Machine-learning estimates, not calculations

Task: estimate the ML-r²SCAN+rVV10 result for a P$\bar{6}$m2 MoC(11$\bar{2}$0)/Cmc2$_{1}$ Si$_{2}$N$_{2}$O(100) junction (remark: this method failed a lab check: work of separation).
Answer: interface separation energy 3.11 J m-2

Q: What does ML-r²SCAN+rVV10 give for a R$\bar{3}$c LaCuO$_{3}$(11$\bar{2}$0)/P31c Si$_{3}$N$_{4}$(10$\bar{1}$0) junction (remark: this method failed a lab check: work of separation)?
A: The interface separation energy is 3.97 J m-2.

Task: estimate the ML-r²SCAN+rVV10 result for a Fm$\bar{3}$m YB$_{12}$(110)/Fm$\bar{3}$m CoSi$_{2}$(110) junction.
Answer: interface separation energy 3.97 J m-2

Q: What does ML-r²SCAN+rVV10 give for an I4/mmm Sr$_{3}$Ti$_{2}$O$_{7}$(001)/P4/nmm LaCuOS(102) junction?
A: The interface separation energy is 1.04 J m-2.

Task: estimate the ML-r²SCAN+rVV10 result for a Pm$\bar{3}$m ScPt(111)/Pbcn W$_{2}$C(010) junction.
Answer: interface separation energy 3.83 J m-2

Task: estimate the ML-r²SCAN+rVV10 result for a P6$_{3}$/mcm Zr$_{5}$Ge$_{3}$(10$\bar{1}$0)/P6$_{3}$/mmc PtSb(10$\bar{1}$0) junction.
Answer: interface separation energy 2.9 J m-2

Task: estimate the ML-r²SCAN+rVV10 result for a R$\bar{3}$m Bi$_{2}$Te$_{3}$(0001)/R$\bar{3}$m RbLaSe$_{2}$(0001) junction.
Answer: interface separation energy 0.24 J m-2

Task: estimate the ML-r²SCAN+rVV10 result for a P4$_{2}$/mnm CoGa$_{3}$(100)/Im$\bar{3}$m Ir$_{3}$Ge$_{7}$(100) junction.
Answer: interface separation energy 2.18 J m-2

Q: What does ML-r²SCAN+rVV10 give for F-43m BeSe(100) on P63mc CdSe(11-20)?
A: The interface separation energy is 0.87 J m-2.

Q: What does ML-r²SCAN+rVV10 give for R-3m RbDyO2(0001) on P-3m1 La2O2S(0001)?
A: The interface separation energy is 0.24 J m-2.

Task: estimate the ML-r²SCAN+rVV10 result for Im-3m Fe(100) on Fm-3m NaI(100) (remark: this method failed a lab check: work of separation).
Answer: interface separation energy 0.43 J m-2

Task: estimate the ML-r²SCAN+rVV10 result for a Fm$\bar{3}$m PbS(100)/I$\bar{4}$ ZnAl$_{2}$Te$_{4}$(100) junction.
Answer: interface separation energy 0.2 J m-2

Q: What does ML-r²SCAN+rVV10 give for a P6$_{3}$/m LaBr$_{3}$(10$\bar{1}$0)/P6$_{3}$/mmc MoTe$_{2}$(0001) junction?
A: The interface separation energy is 0.2 J m-2.

Task: estimate the ML-r²SCAN+rVV10 result for an I4/mcm CoSn$_{2}$(100)/I4/mcm Hf$_{2}$Ge(112) junction.
Answer: interface separation energy 2.94 J m-2

Q: What does ML-r²SCAN+rVV10 give for Bi(0001) on a TiB(210) (FeB type) substrate (remark: this method has passed no lab check, and failed one on pairs that react)?
A: The work of interfacial separation per unit area is 1.34 J m-2.

Task: estimate the ML-r²SCAN+rVV10 result for P-3m1 Sc2C(01-11) on Pnma YF3(010) (remark: this method failed a lab check: work of separation).
Answer: interface separation energy 0.82 J m-2

Q: What does ML-r²SCAN+rVV10 give for a Fm$\bar{3}$m TiN(100)/Pm$\bar{3}$m UO$_{3}$(100) junction (remark: this method failed a lab check: work of separation)?
A: The interface separation energy is 1.23 J m-2.

Q: What does ML-r²SCAN+rVV10 give for Sr(111) on YSi(010) (CrB structure) (remark: this method has passed no lab check, and failed one on pairs that react)?
A: The work of interfacial separation per unit area is 1.15 J m-2.

Task: estimate the ML-r²SCAN+rVV10 result for a Fm$\bar{3}$m Au(110)/Pbcn Mo$_{2}$C(010) junction.
Answer: interface separation energy 3.19 J m-2

Q: What does ML-r²SCAN+rVV10 give for a Pm$\bar{3}$m YMg(100)/Pnma SrNbO$_{3}$(010) junction?
A: The interface separation energy is 2.04 J m-2.

Q: What does ML-r²SCAN+rVV10 give for a P6$_{3}$/mmc Re(0001)/Pm$\bar{3}$m CsHgF$_{3}$(110) junction (remark: this method failed a lab check: work of separation)?
A: The interface separation energy is 1.61 J m-2.

Task: estimate the ML-r²SCAN+rVV10 result for an Im$\bar{3}$m Na(110)/Pm$\bar{3}$m PrHg(110) junction.
Answer: interface separation energy 0.86 J m-2

Task: estimate the ML-r²SCAN+rVV10 result for an I4/mcm CuAl$_{2}$(101)/I4$_{1}$/a CaMoO$_{4}$(101) junction (remark: this method failed a lab check: work of separation).
Answer: interface separation energy 0.8 J m-2

Q: What does ML-r²SCAN+rVV10 give for a P4/nmm CuMnAs(001)/Pnma GeSe(001) junction (remark: this method failed a lab check: work of separation)?
A: The interface separation energy is 1.55 J m-2.